Importantly, the ML-estimated Debye temperature Θ_D of TmIrSn is 228 kelvins.
Importantly, the ML-estimated Debye temperature Θ_D of NbRuP is 370 K.